Within ML-r2SCAN+rVV10, a-Al$_{52}$Se$_{26}$S$_{22}$ (remark: a learned potential made the glass) is found to have a formation energy per atom of -0.8 eV atom⁻¹. ordered Mg$_{0.125}$Zn$_{0.875}$F$_{2}$ (P3) was studied in ML-GW (G0W0@r2SCAN), where its estimated band gap equals 8.5 eV. Nb$_{4}$TcAg$_{3}$ (I4/mcm) was studied in ML-DFT (r2SCAN), where its formation enthalpy equals 0.1 eV atom⁻¹. Within ML-r2SCAN+rVV10, a-TiO$_{2}$-GeO$_{2}$ (41 mol% GeO$_{2}$, balance TiO$_{2}$) (remark: a learned potential made the glass) is found to have a formation energy per atom of -2.6 eV atom⁻¹. Within an ML model of a dielectric-dependent hybrid+SOC, the KTaO$_{3}$–SrHfO$_{3}$ heterointerface on LaScO$_{3}$(001) (remark: this method failed a lab check) is found to have a valence band offset ΔE$_{v}$ (positive if lower in the second layer) of 0.4 eV. The (10$\bar{1}$1) face of SmMn$_{6}$Ta$_{6}$ (P6/mmm) was studied in ML-DFT (r2SCAN), where its work function equals 3.7 eV. Ba$_{3}$Sc$_{2}$O$_{5}$I$_{2}$ (I4/mmm) was studied in ML-r2SCAN+rVV10, where its formation enthalpy equals -3.2 eV atom⁻¹. Within ML-DFT (r2SCAN), Ag$_{2}$ZrO$_{3}$ (C2/c) is found to have an optical dielectric constant of 5.4. Within ML-r2SCAN+rVV10, K$_{4}$ScPu$_{3}$S$_{8}$ (R$\bar{3}$m) is found to have an estimated band gap of 0.5 eV. Mn incorporated on the Ho sublattice (MnHo) in CsHoZnTe$_{3}$ (Cmcm) was studied in ML-r2SCAN+rVV10 with HSE06 band edges (remark: further charges may be stable; 4f levels left out), where its (-/0) thermodynamic transition level above the valence band edge equals 0.4 eV. Li3Sc5Se8 (R-3m) was studied in ML-r2SCAN+rVV10, where its estimated band gap equals 0.0 eV. Within ML-DD-RSH-CAM with spin-orbit coupling, B$_{6}$C$_{2}$F$_{12}$ (R$\bar{3}$) is found to have an estimated band gap of 11.1 eV. Ti5Sn3 on diamond(110) was studied in ML-r2SCAN with HSE06 band edges (remark: this method failed a lab check), where its electron injection barrier equals 4.3 eV. Within ML-r2SCAN+U, Zn$_{7}$MnV$_{16}$O$_{48}$ (C2/m) is found to have a formation enthalpy of -2.2 eV atom⁻¹. Within ML-r2SCAN, quasi-harmonic to first order, HfZrN (I4$_{1}$md) is found to have a direction-averaged linear expansion coefficient α$_{L}$(300 K) computed with the r2SCAN functional of 5 10⁻⁶/K. Within ML-r2SCAN+rVV10, Te$_{4}$Mo$_{5}$WSe$_{8}$ (P$\bar{6}$m2) is found to have an estimated band gap of 0.7 eV.